{"formula": "rhombohedral B₃F₄LiO₉Sr₃Zn₃", "sg": "No. 160", "xc": "ML-r²SCAN", "static dielectric constant κ": 9.7}
{"formula": "tetragonal Cu₂MnS₄Si", "sg": "No. 121", "xc": "ML-r²SCAN", "static dielectric constant κ": 9.0}
{"formula": "trigonal F₂NaO₆P₂Tl₃", "sg": "No. 164", "xc": "ML-r²SCAN", "static dielectric constant κ": 15.9}
{"formula": "hexagonal O₄₃P₉SnSr₁₇", "sg": "No. 174", "xc": "ML-r²SCAN", "static dielectric constant κ": 11.2}
{"formula": "cubic Pb₂MnWO₆ (lead manganese tungstate)", "sg": "No. 225", "xc": "ML-r2SCAN+U and HSE06", "static dielectric constant κ": 106}
{"formula": "monoclinic AlAsFO₄Rb", "sg": "No. 15", "xc": "ML-r²SCAN", "static dielectric constant κ": 7.0}
{"formula": "orthorhombic O₂₄P₆Sb₃Sc", "sg": "No. 42", "xc": "ML-r²SCAN", "static dielectric constant κ": 7.1}
{"formula": "cubic FeGeRuTi", "sg": "No. 216", "xc": "ML-r²SCAN", "static dielectric constant κ": 57.1}
{"formula": "monoclinic Sc₂Se₂Te", "sg": "No. 12", "xc": "ML-r²SCAN", "static dielectric constant κ": 22.9}
{"formula": "Be10Ga5Cu5Se8S12", "sg": "I-4", "xc": "ML-r2SCAN and r2SCAN+rVV10", "static dielectric constant κ": 8.6}
{"formula": "rhombohedral RbS₂Y", "sg": "No. 166", "xc": "ML-r2SCAN and r2SCAN+rVV10", "static dielectric constant κ": 10.7}
{"formula": "trigonal Au₄Cl₁₃Hg₉P₃S₂", "sg": "No. 164", "xc": "ML-r2SCAN and r2SCAN+rVV10", "static dielectric constant κ": 10.5}
{"formula": "triclinic CoFe₃O₁₆P₂V₂", "sg": "No. 2", "xc": "ML-r2SCAN+U+rVV10 and HSE06", "static dielectric constant κ": 12.3}
{"formula": "orthorhombic Mg₅Mo₄O₂₁Sn₂", "sg": "No. 62", "xc": "ML-r²SCAN", "static dielectric constant κ": 8.0}
{"formula": "KSi2O3N", "sg": "P6322", "xc": "ML-HSE06", "static dielectric constant κ": 6.9}
{"formula": "orthorhombic Hg₃Rb₂S₄", "sg": "No. 43", "xc": "ML-r2SCAN and r2SCAN+rVV10", "static dielectric constant κ": 13.2}
{"formula": "monoclinic FI₅Zn₂", "sg": "No. 5", "xc": "ML-r2SCANh", "static dielectric constant κ": 6.8}
{"formula": "triclinic HNa₂O₁₈P₃Zr₄", "sg": "No. 2", "xc": "ML-r2SCANh", "static dielectric constant κ": 12.3}
{"formula": "orthorhombic AsLiN₂", "sg": "No. 33", "xc": "ML-r²SCAN", "static dielectric constant κ": 8.3}
{"formula": "tetragonal Gd₆O₂₁Pt₂Si₄", "sg": "No. 129", "xc": "ML-r²SCAN", "static dielectric constant κ": 13.6}
{"formula": "monoclinic B₂Mn₄S₃SeTe₃", "sg": "No. 4", "xc": "ML-r2SCAN and r2SCAN+rVV10", "static dielectric constant κ": 9.0}
{"formula": "AuGaGeSe4", "sg": "I-4", "xc": "ML-r2SCAN and r2SCAN+rVV10", "static dielectric constant κ": 12.5}
{"formula": "tetragonal CaGeN₂", "sg": "No. 92", "xc": "ML-r²SCAN", "static dielectric constant κ": 13.2}
{"formula": "rhombohedral Ba₃MgO₆Pt", "sg": "No. 167", "xc": "ML-r²SCAN", "static dielectric constant κ": 13.3}
{"formula": "monoclinic Fe₃O₈Ta₂", "sg": "No. 14", "xc": "ML-r2SCAN+U and HSE06", "static dielectric constant κ": 18.6}
{"formula": "IrSbP", "sg": "P21/c", "xc": "ML-r²SCAN", "static dielectric constant κ": 24.6}
{"formula": "SrGeO4H2", "sg": "I-42d", "xc": "ML-r²SCAN", "static dielectric constant κ": 7.8}
{"formula": "monoclinic I₂O₆Pb₃S₂", "sg": "No. 15", "xc": "ML-r²SCAN", "static dielectric constant κ": 25.8}
{"formula": "monoclinic CaN₃TaZn", "sg": "No. 9", "xc": "ML-HSE06", "static dielectric constant κ": 11.7}
{"formula": "monoclinic K₂S₆Si₂Zn", "sg": "No. 9", "xc": "ML-r²SCAN", "static dielectric constant κ": 7.7}
{"formula": "orthorhombic B₂O₉Si₂Sn", "sg": "No. 58", "xc": "ML-r²SCAN", "static dielectric constant κ": 6.26}
{"formula": "cubic Ba₄Mo₆O₁₉", "sg": "No. 197", "xc": "ML-r2SCANh", "static dielectric constant κ": 18.3}